compound  method  remark  threshold shift [V]
amorphous SiO2/HfO2 with a mixed-oxide dipole layer (75% Gd, 25% Ba)  ML-r2SCAN meta-GGA  a learned potential made the glass; this method failed a lab check; the HfO2 is largely crystalline  -0.748
amorphous SiO2/HfO2 with an oxide layer of 50% In and 50% Pr  ML-r2SCAN meta-GGA  a learned potential made the glass; this method failed a lab check; the HfO2 is largely crystalline  -0.409
amorphous SiO2/HfO2 with a mixed-oxide dipole layer (75% Th, 25% Be)  ML-r2SCAN meta-GGA  a learned potential made the glass; this method failed a lab check; the HfO2 is largely crystalline  -0.318
amorphous SiO2/HfO2 with a mixed-oxide dipole layer (75% Ac, 25% Be)  ML-r2SCAN meta-GGA  a learned potential made the glass; this method failed a lab check; the HfO2 is largely crystalline  -0.493
amorphous SiO2/HfO2 with a mixed-oxide dipole layer (75% Sc, 25% Al)  ML-r2SCAN meta-GGA  a learned potential made the glass; this method failed a lab check; the HfO2 is largely crystalline  -0.073
amorphous SiO2/HfO2 with a mixed-oxide dipole layer (75% In, 25% Dy)  ML-r2SCAN meta-GGA  a learned potential made the glass; this method failed a lab check; the HfO2 is largely crystalline  -0.197
amorphous SiO2/HfO2 with a mixed-oxide dipole layer (50% Ca, 50% W)  ML-r2SCAN meta-GGA  a learned potential made the glass; this method failed a lab check; the HfO2 is largely crystalline  -0.493
amorphous SiO2/HfO2 with a mixed-oxide dipole layer (50% W, 50% Zr)  ML-r2SCAN meta-GGA  a learned potential made the glass; this method failed a lab check; the HfO2 is largely crystalline  -0.150
amorphous SiO2/HfO2 with a mixed-oxide dipole layer (75% Yb, 25% Sn)  ML-r2SCAN meta-GGA  a learned potential made the glass; this method failed a lab check; the HfO2 is largely crystalline  -0.196
amorphous SiO2/HfO2 with a mixed-oxide dipole layer (50% Gd, 50% Sr)  ML-r2SCAN meta-GGA  a learned potential made the glass; this method failed a lab check; the HfO2 is largely crystalline  -0.859
amorphous SiO2/HfO2 with a mixed-oxide dipole layer (75% Mo, 25% Dy)  ML-r2SCAN meta-GGA  a learned potential made the glass; this method failed a lab check; the HfO2 is largely crystalline  -0.240
amorphous SiO2/HfO2 with a mixed-oxide dipole layer (75% Te, 25% Sr)  ML-r2SCAN meta-GGA  a learned potential made the glass; this method failed a lab check; the HfO2 is largely crystalline  -0.893
amorphous SiO2–HfO2 dielectric stack whose Ce–Nb–O interlayer contains 10.9×10¹⁴ cations per square centimetre (50% Ce and 50% Nb)  ML-r2SCAN meta-GGA  a learned potential made the glass; this method failed a lab check; the HfO2 is largely crystalline  -0.437
amorphous SiO2/HfO2 with a mixed-oxide dipole layer (75% Zr, 25% Mg)  ML-r2SCAN meta-GGA  a learned potential made the glass; this method failed a lab check; the HfO2 is largely crystalline  -0.137
amorphous SiO2/HfO2 with a mixed-oxide dipole layer (75% Na, 25% Tb)  ML-r2SCAN meta-GGA  a learned potential made the glass; this method failed a lab check; the HfO2 is largely crystalline  -1.353
amorphous SiO2/HfO2 with a mixed-oxide dipole layer (75% Y, 25% V)  ML-r2SCAN meta-GGA  a learned potential made the glass; this method failed a lab check; the HfO2 is largely crystalline  -0.314